Estimated by a model fitted to DFT

At the ML-predicted r2SCAN+rVV10 level, the FePt(101)/V6Si5(110) interface shows a work of separation of 4.1 J/m². According to ML-predicted r2SCAN+rVV10, the Nb5Te4(100)/BiAlO3(11-20) interface (remark: this method failed a lab check: work of separation) has a work of separation of 0.8 J/m². At the ML-predicted r2SCAN+rVV10 level, the Zr2Ni(101)/Hf(10-10) interface shows a work of separation of 3.8 J/m². According to ML-predicted r2SCAN+rVV10, the SrTl(111)/Ta4N5(001) interface has a work of separation of 1.5 J/m². At the ML-predicted r2SCAN+rVV10 level, the Pt3Si(11-1)/Ni2B(110) interface shows a work of separation of 3.9 J/m². At the ML-predicted r2SCAN+rVV10 level, the Zn(0001)/Pd13Te3(111) interface shows a work of separation of 2.9 J/m². At the ML-predicted r2SCAN+rVV10 level, P42/mnm TaO2(110) on P21/m Ta2Se3(10-1) shows a work of separation of 0.4 J/m². At the ML-predicted r2SCAN+rVV10 level, the NiB(110)/Cu(110) interface shows a work of separation of 3 J/m². At the ML-predicted r2SCAN+rVV10 level, the Cu2CdSnTe4(001)/Cu2ZnSiTe4(001) interface shows a work of separation of 0.6 J/m². According to ML-predicted r2SCAN+rVV10, P6/mmm LaGa2(0001) on Fddd TiSi2(001) has a work of separation of 2.7 J/m². At the ML-predicted r2SCAN+rVV10 level, Pnma PtSi(011) on P-3m1 La2O3(0001) (remark: this method failed a lab check: work of separation) shows a work of separation of 1.7 J/m². According to ML-predicted r2SCAN+rVV10, the YB12(110)/CdTe(110) interface (remark: this method failed a lab check: work of separation) has a work of separation of 1.2 J/m². At the ML-predicted r2SCAN+rVV10 level, P6/mmm AlB2(0001) on Fm-3m Th(111) shows a work of separation of 3.8 J/m². According to ML-predicted r2SCAN+rVV10, the SnS(100)/BaSnO3(110) interface has a work of separation of 0.9 J/m². According to ML-predicted r2SCAN+rVV10, the UO3(100)/cubic CdS(100) interface has a work of separation of 1.1 J/m². At the ML-predicted r2SCAN+rVV10 level, the ScRh3(110)/Sr(0001) interface shows a work of separation of 2.8 J/m². According to ML-predicted r2SCAN+rVV10, the BaF2(111)/Li3As(10-10) interface has a work of separation of 0.9 J/m². At the ML-predicted r2SCAN+rVV10 level, the litharge-structured SnO(001)–Sr(111) interface (remark: this method failed a lab check: a work of adhesion's change between two substrates) shows a work of separation of 0.6 J/m². At the ML-predicted r2SCAN+rVV10 level, the Ir3Si(001)/CuAu3(100) interface shows a work of separation of 3.7 J/m². At the ML-predicted r2SCAN+rVV10 level, P63mc AlN(10-10) on Cmcm InI(001) shows a work of separation of 0.9 J/m². According to ML-predicted r2SCAN+rVV10, P-6m2 WC(10-10) on Pnma SrSnO3(001) (remark: this method failed a lab check: work of separation) has a work of separation of 2 J/m². At the ML-predicted r2SCAN+rVV10 level, the Nb2GaC(0001)/Y4C5(100) interface shows a work of separation of 2.4 J/m². According to ML-predicted r2SCAN+rVV10, the InS(100)/hexagonal BN(0001) interface has a work of separation of 0.2 J/m². According to ML-predicted r2SCAN+rVV10, the AlO2H(100)/BeO(11-20) interface has a work of separation of 0.5 J/m².